These calculated values have been blurred a little, so none is exact.

For N in Ta at 600 K, we find the approximate r2SCAN free energy of solute segregation to grain boundaries to be -0.86 eV.
With approximate r2SCAN, the free energy of solute segregation to grain boundaries for H solute in Ru at 850 K is about -0.4 eV.
For Zr in hcp Co at 400 K, the approximate r2SCAN free energy of solute segregation to grain boundaries is about -0.62 eV.
Entry for Hg solute in Co at 400 K: approximate r2SCAN free energy of solute segregation to grain boundaries = -1.10 eV.
In the case of rhodium in hexagonal close-packed cobalt at 600 K, the free energy of solute segregation to grain boundaries from approximate r2SCAN is about -0.04 eV.
In the case of Si solute in Rh at 700 K, the free energy of solute segregation to grain boundaries from approximate r2SCAN is -1.04 eV.
System: Ga in hcp Co at 750 K; functional: approximate r2SCAN; free energy of solute segregation to grain boundaries: -0.10 eV.
